Rough figures, taken from calculations and perturbed at random

[approximate HSE06] monoclinic HfO2 (P21/c), S on O's site next to a vacancy of O (remark: a level of S_O–v_O may be missing): complex binding energy, S_O(0) + v_O(0) → S_O–v_O(0) = 0.28 eV